Machine-learning estimates, not calculations

Within estimated r2SCAN+rVV10, P-4m2 HgCdTe2(100) [zincblende (110)] on P2/c MgWO4(010) is found to have a work of separation of 0.2 J/m².
I4/mmm Pt2Si(101) on P63/mmc Ti2InN(0001) was studied in estimated r2SCAN+rVV10, where its work of separation equals 4.4 J/m².
I-42d AgGaTe2(103) on P63/mmc WS2(0001) was studied in estimated r2SCAN+rVV10, where its work of separation equals 0.2 J/m².
Within estimated r2SCAN+rVV10, the Ti5Si4(001) [P41212]/NbAs(001) [I41md] interface is found to have a work of separation of 4.4 J/m².
Within estimated r2SCAN+rVV10, P-31m Ta2N(0001) on Fd-3m Ge(111) (remark: this method failed a lab check: work of separation) is found to have a work of separation of 3.4 J/m².
Within estimated r2SCAN+rVV10, P4/mmm MnPt(110) on Pm-3m LaAlO3(110) (remark: this method failed a lab check: work of separation) is found to have a work of separation of 1.6 J/m².
the PtSn2(111) [Fm-3m]/NiAl(110) [Pm-3m] interface was studied in estimated r2SCAN+rVV10, where its work of separation equals 1.7 J/m².
the Mo3Ga(111) [Pm-3n]/MgCl2(0001) [P-3m1] interface was studied in estimated r2SCAN+rVV10 (remark: this method failed a lab check: work of separation), where its work of separation equals 0.6 J/m².